Estimates for ideal, clean interfaces

With estimated r2SCAN+rVV10, we obtain for Bi2Se3(0001) deposited on LaFeO3(110) an ideal work of separation (W_sep) of 0.3 J m⁻².
With estimated r2SCAN+rVV10, we obtain for GaP(110) deposited on NaTmS2(10-14) an ideal work of separation (W_sep) of 0.66 J m⁻².
With estimated r2SCAN+rVV10, we obtain for ZrSi(111) deposited on Mo(100) an ideal work of separation (W_sep) of 4.05 J m⁻².
With estimated r2SCAN+rVV10, we obtain for Y2C3(110) deposited on ThIr5(10-10) an ideal work of separation (W_sep) of 3.57 J m⁻².
Calculations on AlGaAs2(112) [zincblende (110)] deposited on SrHfO3(010) with estimated r2SCAN+rVV10 yield an ideal work of separation (W_sep) of 0.96 J m⁻².
Calculations on MgPd(100) deposited on Ti2C(100) with estimated r2SCAN+rVV10 yield an ideal work of separation (W_sep) of 3.93 J m⁻².
Calculations on LuPd(110) deposited on ZrGeTe4(010) with estimated r2SCAN+rVV10 (remark: this method failed a lab check: work of separation) yield an ideal work of separation (W_sep) of 1.27 J m⁻².
With estimated r2SCAN+rVV10, we obtain for MoN(10-10) deposited on SrCN2(01-12) (remark: this method failed a lab check: work of separation) an ideal work of separation (W_sep) of 1.58 J m⁻².
Calculations on P63/mmc Pm(0001) on P63mc Ru7B3(0001) with estimated r2SCAN+rVV10 yield an ideal work of separation (W_sep) of 4.37 J m⁻².
Calculations on Ta2B(001) deposited on SrTiN2(001) with estimated r2SCAN+rVV10 (remark: this method failed a lab check: work of separation) yield an ideal work of separation (W_sep) of 2.2 J m⁻².
Calculations on Hf(10-11) deposited on Sn(110) with estimated r2SCAN+rVV10 yield an ideal work of separation (W_sep) of 2.78 J m⁻².
Calculations on Fm-3m Ag(100) on R-3m MgCN2(11-20) with estimated r2SCAN+rVV10 (remark: this method failed a lab check: work of separation) yield an ideal work of separation (W_sep) of 0.63 J m⁻².